However they are worded, all statements below give machine-learned estimates of the named method's results, not calculations or measurements. Some random noise has been added.

For the interstitial-to-cluster binding energy for the Zn interstitial held at the vacancy-dopant cluster B2V in diamond-cubic Ge (Fd-3m) (remark: all defects neutral), the ML-HSE06 value is about 4.8 eV.
For a vacancy of Hf next to interstitial H in HfSiO4 (I41/amd), ML-HSE06 gives the E_bind (positive means attraction) for neutral defects as 6.4 eV.
For the E_bind (energy released on pairing) for neutral pair from neutral constituents of Bi on Si's site next to interstitial Zn in diamond cubic Si (Fd-3m), ML-HSE06 yields 0.3 eV.
The short answer is that the ML-HSE06 total binding energy (fully separated minus clustered, neutral charge states throughout) for the dopant-decorated vacancy Bi2AsV in diamond-cubic germanium is 4.8 eV.
Applied to the As_Si substitutional defect at the SiGe(100) face beneath a layer of Hf (remark: an idealized interface), ML-r2SCAN gives the segregation energy (negative when the best interface site is more stable than a site inside the semiconductor) as about -1.3 eV.
The ML-r2SCAN functional places the energy of segregation (dopant at the optimal interface site minus dopant in the semiconductor) for Mg substituting for Si at the Si(111) face beneath a layer of CoSi$_{2}$ (remark: an idealized interface) at -2.5 eV.
